Estimated by a model fitted to DFT

{"formula": "cubic MgAu(111) on cubic Si(100)", "xc": "ML-r2SCAN+rVV10", "remark": "this method failed a lab check: work of separation", "ideal work of separation [J m⁻²]": 2.21}
{"formula": "Fm-3m HfC(100) on Pnma Co2Si(100)", "xc": "ML-r2SCAN+rVV10", "ideal work of separation [J m⁻²]": 4.15}
{"formula": "hexagonal WB2(10-12) on orthorhombic Nb2C(100)", "xc": "ML-r2SCAN+rVV10", "ideal work of separation [J m⁻²]": 4.44}
{"formula": "Fm-3m Co2FeSi(111) on Cmcm Al2TiO5(010)", "xc": "ML-r2SCAN+rVV10", "remark": "this method failed a lab check: work of separation", "ideal work of separation [J m⁻²]": 1.32}
{"formula": "orthorhombic TiSi(110) on monoclinic Hf2Te(001)", "xc": "ML-r2SCAN+rVV10", "ideal work of separation [J m⁻²]": 1.45}
{"formula": "R-3m Bi(0001) on Fm-3m LaMg3(111)", "xc": "ML-r2SCAN+rVV10", "ideal work of separation [J m⁻²]": 1.52}
{"formula": "P63/mmc VP(10-10) on Pm-3m SmRh(100)", "xc": "ML-r2SCAN+rVV10", "ideal work of separation [J m⁻²]": 3.62}
{"formula": "Pm-3m YB6(111) on P-3m1 TiS2(0001)", "xc": "ML-r2SCAN+rVV10", "remark": "this method failed a lab check: work of separation", "ideal work of separation [J m⁻²]": 0.89}
{"formula": "monoclinic GaTe(20-1) on emplectite BiCuS2(001)", "xc": "ML-r2SCAN+rVV10", "ideal work of separation [J m⁻²]": 0.26}
{"formula": "P6/mmm NdGa2(10-12) on Fm-3m TiC(100)", "xc": "ML-r2SCAN+rVV10", "ideal work of separation [J m⁻²]": 2.15}
{"formula": "tetragonal CoPt(101) on NaCl-type NdTe(100)", "xc": "ML-r2SCAN+rVV10", "ideal work of separation [J m⁻²]": 2.26}
{"formula": "cubic Rb2O(110) on β-Li3Sb(110)", "xc": "ML-r2SCAN+rVV10", "ideal work of separation [J m⁻²]": 1}